Estimated by a model fitted to DFT

crystal & space group & system & functional & remark & result \\
\hline
HfO2 & Pca21 & Ag on Hf's site next to Be on Hf's site & ML-predicted HSE06 & shallow levels aren't counted & (+1/0) level relative to the valence band maximum 0.67 eV \\
beta-gallium oxide & - & pair made of a C interstitial and substitutional C on the O site & ML-estimated HSE06 & shallow levels aren't counted & (+1/0) level relative to the valence band maximum 2.55 eV \\
GaN (gallium nitride) & - & pair made of substitutional Mg on the Ga site and substitutional Ba on the Ga site & ML-estimated HSE06 & shallow levels aren't counted & (+1/0) level relative to the valence band maximum 0.15 eV \\
zircon (ZrSiO$_4$) & - & pair made of substitutional Y on the Zr site and substitutional B on the Si site & estimated HSE06 & shallow levels aren't counted & (+1/0) level relative to the valence band maximum 0.16 eV \\
α-Al2O3 & R-3c & Cl on O's site next to interstitial Mn & surrogate HSE06 & shallow levels aren't counted & (+3/+2) level relative to the valence band maximum 2.99 eV \\
monoclinic zirconia & P2$_1$/c, #14 & pair made of substitutional Si on the Zr site and substitutional Re on the Zr site & surrogate HSE06 & shallow levels aren't counted & (+4/+3) level relative to the valence band maximum 0.05 eV \\
MgO (magnesium oxide) & - & pair made of a vanadium interstitial and substitutional Cu on the Mg site & ML-predicted HSE06 & shallow levels aren't counted & (+3/+2) level relative to the valence band maximum 1.67 eV \\
alpha-quartz SiO2 & P3221 & Al on Si's site next to interstitial N & ML-predicted HSE06 & shallow levels aren't counted & (+2/+1) level relative to the valence band maximum 0.38 eV \\
HfSiO$_4$ (hafnium silicate) & I4$_1$/amd, #141 & pair made of a vacant Si site and substitutional Sr on the Hf site & estimated HSE06 & shallow levels aren't counted & (-3/-6) level relative to the valence band maximum 3.69 eV \\
c-boron nitride & - & pair made of substitutional P on the B site and substitutional C on the N site & surrogate HSE06 & shallow levels aren't counted & (+1/-1) level relative to the valence band maximum 5.23 eV \\
hexagonal lanthanum oxide & - & pair made of a vacant La site and substitutional P on the O site & ML-predicted HSE06 & shallow levels aren't counted & (+4/+2) level relative to the valence band maximum 2.03 eV \\
InGaZnO$_4$ (IGZO) & P2/m, #10 & pair made of a Zn interstitial and substitutional Zr on the In site, alloy with ordered site occupancy & ML-HSE06 & shallow levels aren't counted & (+3/+1) level relative to the valence band maximum 2.54 eV \\
C (carbon) & Fd-3m, #227 & pair made of a Cl interstitial and substitutional N & surrogate HSE06 & shallow levels aren't counted & (+2/+1) level relative to the valence band maximum 0.64 eV \\
Ge (germanium) & - & pair made of substitutional Te and substitutional Pd & surrogate HSE06 & shallow levels aren't counted & (+2/+1) level relative to the valence band maximum 0.01 eV \\
α-quartz germanium dioxide & - & pair made of substitutional Te on the O site and substitutional Se on the O site & surrogate HSE06 & shallow levels aren't counted & (+4/+3) level relative to the valence band maximum 0.27 eV \\
4H-silicon carbide & P6$_3$mc, #186 & pair made of a N interstitial and substitutional Sb on the Si site & surrogate HSE06 & shallow levels aren't counted & (+2/+1) level relative to the valence band maximum 0.47 eV \\